{"compound": "non-crystalline Ba-Ta-W-O (cation ratio Ba:Ta:W = 40:38:22)", "method": "ML-r2SCAN+rVV10", "remark": "a learned potential made the glass", "ρ [g/cm^3]": 6.4}
{"compound": "Pd(001) on TaN-ended TaN(0001) (ε-TaN structure)", "method": "ML-r2SCAN+rVV10", "remark": "this method failed a lab check", "separation work [J/m2]": 2.7}
{"compound": "CaIrP", "space_group": "Pnma", "system": "(210) surface", "method": "ML-r2SCAN", "WF [eV]": 3.3}
{"compound": "monoclinic Cs3Mo2O8", "space_group": "C2/m", "method": "ML-HSE06", "high-frequency dielectric constant ε∞": 2.7}
{"compound": "monoclinic Ba6Na4Hf9Be2S28", "space_group": "C2/m", "method": "ML-r2SCAN", "E_form [eV per atom]": -1.9}
{"compound": "monoclinic Sc2Nb3VN6", "space_group": "C2/m", "method": "ML-r2SCAN", "modulus of rigidity [GPa]": 179}
{"compound": "tetragonal strontium fluoride", "space_group": "I4_1/amd", "system": "interstitial strontium (Sr_{i}) diffusion, ion charge: 2, path: the easiest", "method": "ML-r2SCAN on a learned potential's paths", "migration barrier [eV]": 1.2}
{"compound": "orthorhombic ZnRh2", "space_group": "Pnma", "method": "ML-r2SCAN", "ħω_p [eV]": 3.4}